Estimated by a model fitted to DFT

Q: What does ML-predicted r²SCAN+rVV10 give for trigonal MgBr2(0001) with a cubic YB6(111) overlayer (remark: this method failed a lab check: work of separation)?
A: The work of separation per unit area is 0.28 J/m².

Task: estimate the ML-predicted r²SCAN+rVV10 result for rhombohedral KNdTe2(10-14) with a cubic CdTe(110) overlayer.
Answer: work of separation per unit area 0.4 J/m²

Q: What does ML-predicted r²SCAN+rVV10 give for tetragonal VNi3(001) with a cubic Ca(111) overlayer?
A: The work of separation per unit area is 2.5 J/m².

Q: What does ML-predicted r²SCAN+rVV10 give for trigonal Sm2O2S(0001) with an orthorhombic Cu2MgSiSe4(010) overlayer?
A: The work of separation per unit area is 0.61 J/m².

Q: What does ML-predicted r²SCAN+rVV10 give for orthorhombic LaRh(010) with a hexagonal Mg(0001) overlayer?
A: The work of separation per unit area is 1.26 J/m².

Task: estimate the ML-predicted r²SCAN+rVV10 result for Im-3m Cr(100) on Fm-3m La(100).
Answer: work of separation per unit area 2.12 J/m²

Task: estimate the ML-predicted r²SCAN+rVV10 result for tetragonal AgGaSe2(101) with a tetragonal MgF2(101) overlayer.
Answer: work of separation per unit area 0.28 J/m²

Task: estimate the ML-predicted r²SCAN+rVV10 result for tetragonal LaSF(101) with a tetragonal In(101) overlayer (remark: this method failed a lab check: work of separation).
Answer: work of separation per unit area 0.57 J/m²